amorphous Ge18As18Te38Se26 (at.%) by ML-r²SCAN (remark: a learned potential made the glass) → static dielectric constant 16.1
amorphous B2O3–Na2O–SiO2 (50.4 mol% B2O3, 23.5 mol% Na2O, 26.1 mol% SiO2) by ML-r²SCAN (remark: a learned potential made the glass) → static dielectric constant 4.98